Rh2PdZn3 (#65); ML-r²SCAN; formation energy -0.51 eV/atom
Co(0001) on NaTaO3(001) (orthorhombic perovskite structure); ML-r²SCAN+rVV10 (remark: this method failed a lab check); work of separation 1.19 J/m²
FeC2O4 (#14); ML-r²SCAN (remark: without LO-TO splitting); highest zone-center phonon frequency 1716 cm-1
Y2Ni2Bi (#71); ML-r²SCAN, quasi-harmonic to first order; mean linear thermal expansion at 300 K by r2SCAN 13.9 10⁻⁶/K
CaBi2InO6 (#146); ML-r²SCAN; shear modulus 40.4 GPa
Ra2Ca4ZnGa2F20 (P2/c), (111) surface, from the bulk band edges; ML-r²SCAN; ionization energy 8.32 eV
Y9Ga6AgPt3Au2 (#12); ML-r²SCAN; phonon-limited resistivity at 300 K 78 μΩ cm
CsDy2UTaO9 (#74); ML-r²SCAN; electronic permittivity by r2SCAN 4.21